Properties predicted by machine learning (not simulated directly).

compound & space group & method & bulk modulus [GPa] \\
\hline
V$_{2}$Si$_{2}$Ag$_{5}$W & Cmcm, No. 63 & ML-r2SCAN meta-GGA & 126 \\